Estimates, from a fitted model

# ML-estimated phononic thermal conductivity [W/(m K)]; ML-estimated heat of formation [eV/atom]; ML-estimated hardness [gigapascals]; ML-estimated total thermal conductivity [W/m·K]; ML-estimated bulk modulus K [GPa]
W0.81CoSb0.2Cd0.8 4.1, 0.08, 6.3, 7.4, 166
Ba5Ga2Sb6 0.78, -1.0, 2.27, 0.9, 33.7
GaPdSr 2.1, -0.69, 3.51, 25, 59
Ca2CuSb2 1.8, -0.79, 2.83, 1.7, 48.2
CaMg2Sn2 3.2, -0.47, 2.51, 15, 40.8
MgP2Sn 14, -0.42, 4.84, 7.8, 63
Fe0.95Ru0.05B 21, -0.35, 15.6, 18, 244
Ga6In8P12Sb8Sr9 2.0, -0.69, 3.58, 1.8, 52